Estimated by a model fitted to DFT

[ML-estimated r²SCAN+rVV10] R-3m LiCoO2(10-14) on I4/mcm AgAuF4(100): work of separation = 1.15 J/m²